## Ca$_{2}$SiC$_{2}$(110) slab (P4$_{2}$/mbc, tetragonal)
ML-r²SCAN results
workfunction: 2.64 eV

## In$_{0.0625}$Ga$_{0.9375}$As$_{0.75}$P$_{0.25}$/In$_{0.625}$Al$_{0.375}$As$_{0.875}$Sb$_{0.125}$ heterostructure, pseudomorphic on GaSb(001)
ML-HSE06+SOC results
remark: this method failed a lab check
conduction band offset (In$_{0.625}$Al$_{0.375}$As$_{0.875}$Sb$_{0.125}$ relative to In$_{0.0625}$Ga$_{0.9375}$As$_{0.75}$P$_{0.25}$): 0.22 eV

## a-Ge$_{0.58}$Sr$_{0.42}$O$_{1.072}$N$_{0.339}$
ML-r²SCAN results
remark: a learned potential made the glass
estimated bandgap energy with band tails included: 2.82 eV

## Mg$_{2}$GeO$_{4}$(21$\bar{3}$1) slab (R$\bar{3}$, rhombohedral), from the bulk band edges
ML-r²SCAN results
valence band maximum below the vacuum level: 7.05 eV

## Na4AgCl5 (P3m1)
ML-r²SCAN results
formation energy per atom: -1.76 eV per atom

## In0.5Ga0.5As/Al0.8125Ga0.1875As on InP(001)
ML-HSE06+SOC results
remark: this method failed a lab check
conduction band offset (Al$_{0.8125}$Ga$_{0.1875}$As relative to In$_{0.5}$Ga$_{0.5}$As): 0.66 eV

## Ag$_{3}$SiP$_{7}$ (P2$_{1}$, monoclinic), Si-site vacancy (V$_{\mathrm{Si}}$), in the growth that favours it most
ML-r2SCAN with HSE06 band edges results
remark: further charges may be stable
midgap formation energy: 1.75 eV

## Gd$_{6}$Sc$_{3}$O (Cmc2$_{1}$, orthorhombic)
ML-r²SCAN results
K$_{0}$: 46.5 GPa

## BL TaGe$_{2}$Te$_{2}$
ML-r2SCAN+rVV10 results
remark: this method failed a lab check
interlayer separation energy: 0.353 J m-2

## Li$_{2}$Se(111)/RbSmSe$_{2}$(0001) interface
ML-r2SCAN+rVV10 results
remark: this method failed a lab check
work of interfacial separation: 0.26 J m-2

## Al$_{2}$Ti$_{2}$O$_{7}$(310) slab (I4/m, tetragonal)
ML-r²SCAN results
surface energy per unit area: 1.06 J m-2

## amorphous Al39Si35Hf26 oxynitride with 50% N
ML-r2SCAN with HSE06's shift results
remark: a learned potential made the glass; this method failed a lab check
estimated Tauc gap: 4.11 eV

## amorphous 71SiO$_{2}$-19.4Y$_{2}$O$_{3}$-9.7Al$_{2}$O$_{3}$ (mol%)
ML-r2SCAN with HSE06's shift results
remark: a learned potential made the glass; this method failed a lab check
estimated Tauc gap: 6.48 eV

## Hg$_{2}$VS$_{4}$ (Cm, monoclinic)
ML-r²SCAN results
electron band mass: 2.50 mₑ

## Sr$_{4}$Pb$_{3}$Nb$_{2}$O$_{15}$ (R$\bar{3}$m, rhombohedral)
ML-HSE results
ε$_{∞}$: 4.73

## H$_{9}$Ru$_{5}$Rh$_{10}$ (Immm, orthorhombic), Rh vacancy (V$_{\mathrm{Rh}}$) diffusion, path: the easiest
ML-r2SCAN on a learned potential's paths results
activation barrier for hopping: 2.21 eV